Machine-learning estimates for real and hypothetical materials (not calculations).

Te2CO4F6 in P212121 / ML-r²SCAN / static relative permittivity: 7.7